To the reader: each result here is what a machine-learned model estimates the named functional would give, not a calculation or measurement. Some random noise has been added.

The short answer is that the surrogate r²SCAN interfacial segregation energy for an extra Zn atom between lattice sites at the interface of Si(110) with an overlayer of Sc$_3$In (remark: an idealized interface) is about -2.5 eV.
Surrogate HSE06 | a N–Co defect pair (N(i)–Co(Si)) in Si-I | binding energy for neutral pair from neutral constituents (energy cost of separating the pair) | 1.4 eV
Question: For TiSi(110) coated with Rh(111), with an amount of B equivalent to 0.88 ML at the boundary (remark: not checked against measurements), what is the relaxed separation work in surrogate r²SCAN? Answer: 3.55 J m-2.
The binding energy (positive if they attract) (between neutral defects) obtained with surrogate HSE06 for Be on Al's site next to Pt on Al's site in α-Al2O3 (R-3c) is 1.87 eV.
